Machine-learning estimates, not calculations

estimated r2SCAN+rVV10 gives iron platinum (001)/Ag2BaS2(0001) (remark: this method failed a lab check: work of separation) an interfacial work of separation of 1.8 J/m².